These calculated values have been blurred a little, so none is exact

molybdenite (MoS2) in P63/mmc, C_S-Ta_Mo complex; approximate HSE06; binding energy evaluated at the valence band's top: -0.31 eV
bixbyite Y2O3, O interstitial and the O_i defect on neighbouring sites; approximate HSE06; energy gain upon O_i(0) + O_i(0) → O_i–O_i(0): 0.21 eV
wurtzite AlN, vacancy-mediated C_N (V_N partner) in the +2 charge state; approximate r2SCAN; diffusion barrier (within the (0 0 1) plane): 3.27 eV
Al2O3, vacancy-mediated Y_Al (V_Al partner) with charge -3, θ-phase; approximate r2SCAN; energy barrier for diffusion (excluding formation) (along [0 1 0]): 3.25 eV
HfZrO4 in Pc, Sc-on-Hf substitution as a nearest neighbour of a single Mg atom replacing Hf, an ordered alloy; approximate HSE06 (remark: the host may rearrange around Mg_Hf–Sc_Hf(0); the host may rearrange around Mg_Hf(0)); binding energy with pair and constituents neutral: 0.63 eV
GaSb in F-43m, interstitial Ag diffusion, zinc-blende, charge +1; approximate r2SCAN; migration enthalpy (in all three dimensions): 0.26 eV
litharge-type SnO, mobile interstitial B, q = +1; approximate r2SCAN (remark: r2SCAN's barrier changed by +0.57 eV from the smaller supercell to the larger, so it may not be converged in the cell's size); migration barrier (within the (0 0 1) plane): 1.01 eV
zinc-blende GaAs, Sn_Ga with a neighbouring V_Ga, q = -2; approximate HSE06; migration barrier (in all three dimensions): 2.04 eV
orthorhombic Si2N2O, V_N defect in the first coordination shell of the H interstitial; approximate HSE06 (remark: v_N–H_i can rearrange into a lower defect; v_N can rearrange into a lower defect); binding energy (positive if they attract) (v_N(-1) + H_i(-1) → v_N–H_i(-2)): 0.37 eV
HfO2 in Pca21, Sr substituting for Hf next to Ta at a Hf site; approximate HSE06; complex binding energy for total charge -2: 0.49 eV
Si, Bi substituting Si and migrating via a Si vacancy in charge state +1, diamond-cubic; approximate r2SCAN (remark: r2SCAN's barrier changed by -0.30 eV from the smaller supercell to the larger, so it may not be converged in the cell's size; In r2SCAN, at the lowest form, the triplet lies only +0.11 eV from the closed shell before it relaxes, and it has a path only in the smaller cell); rate-limiting migration barrier (in all three dimensions): 1.65 eV
zinc-blende GaP, interstitially diffusing Sb in the -1 charge state; approximate HSE06; migration energy (in all three dimensions): 1.57 eV
CaF2 in Fm-3m, In hopping via vacancies, fluorite-type, on Ca's site, paired with a vacancy of Ca, charge -1; approximate HSE06; energy barrier for diffusion (excluding formation) (in all three dimensions): 3.12 eV
tetragonal SrTiO3, mobile interstitial Sb in the +3 charge state; approximate r2SCAN (remark: At the highest saddle the closed shell isn't the lowest electronic state); rate-limiting migration barrier (in all three dimensions): 1.49 eV
monoclinic ZrO2 in P21/c, Ga in place of one Zr atom next to Ta replacing a Zr atom; approximate HSE06; binding energy in the neutral charge state: 3.96 eV
cubic BN, Mg_B-Si_B pair; approximate HSE06; binding energy when E_F lies at the valence band's top: 0.47 eV
anatase TiO2, substitutional aluminum on the titanium sublattice paired with substitutional nitrogen on the oxygen sublattice; approximate HSE06; binding energy (positive if they attract) (Al_Ti(-1) + N_O(+5) → Al_Ti–N_O(+4)): 1.17 eV
wurtzite GaN, one S atom in place of a host N atom next to a single Ga vacancy; approximate HSE06 (remark: S_N–v_Ga can rearrange into a lower defect); binding energy at E_F = the conduction band's bottom: 2.72 eV
InGaZnO4 in P2/m, Al_Zn-Ga_Zn complex, an ordered alloy; approximate HSE06; binding energy evaluated at the valence band's top: -0.72 eV
C in Fd-3m, nearest-neighbour pair of Si occupying one C site and the C monovacancy; approximate HSE06; E_B (neutral): 4.87 eV
rock-salt MgO, F on O's site next to Sc on Mg's site; approximate HSE06; binding energy (attraction positive) for F_O(+1) + Sc_Mg(0) + e⁻ → F_O–Sc_Mg(0): 0.7 eV
β-Ga2O3, Al on Ga's site next to N on O's site; approximate HSE06 (remark: Al_Ga–N_O(+5) may not be converged; the host may rearrange around Al_Ga–N_O(+5)); energy released by the reaction Al_Ga(0) + N_O(+4) + h⁺ → Al_Ga–N_O(+5): 0.37 eV
zinc-blende AlAs in F-43m, aluminum vacancy beside oxygen on the arsenic site; approximate HSE06; transition level for 0/-1 relative to the VBM: 0.54 eV
rhombohedral YOF, Mn atom at an interstitial site in charge state +2, unpaired electrons: 5; approximate r2SCAN (remark: In r2SCAN the search met a form with two or more host atoms on other elements' sites, 2.6 eV under the path's top); migration enthalpy (within the (0 0 1) plane): 3.03 eV
low quartz (SiO2), nearest-neighbor pair of the Si vacancy and substitutional F on the O sublattice; approximate HSE06; binding energy of the pair in charge state +1: 2.71 eV
wurtzite ZnO, nitrogen substituting for oxygen next to nitrogen in place of one oxygen atom; approximate HSE06; energy of the -1/-2 transition above the valence band top: 2.16 eV
Co in P63/mmc, Zn_Co–V_Co pair, hcp; approximate r2SCAN; migration barrier (within the (0 0 1) plane): 0.42 eV
zinc-blende ZnS, hydrogen atom at an interstitial site beside aluminum at a zinc site; approximate HSE06; transition level above valence band (+2/0): 1.89 eV
ZrSiO4 in I41/amd, single Y atom replacing Zr in the first coordination shell of the N-on-O substitution; approximate HSE06; charge-conserving binding energy for N_O(+1) + Y_Zr(-1) → N_O–Y_Zr(0): 0.24 eV
Sc2O3 in Ia-3, Ge hopping via vacancies, bixbyite, on Sc's site, paired with a vacancy of Sc, charge -2; approximate r2SCAN; migration barrier (in all three dimensions): 1.88 eV
zinc-blende SiGe in F-43m, B occupying one Ge site immediately neighbouring the Si vacancy, an ordered alloy; approximate HSE06; (-1/-2) level measured from the valence band maximum: 0.54 eV
β-Si3N4, Mg_Si-V_N complex; approximate HSE06; pair binding energy (Mg_Si(-2) + v_N(+1) → Mg_Si–v_N(-1)): 2.91 eV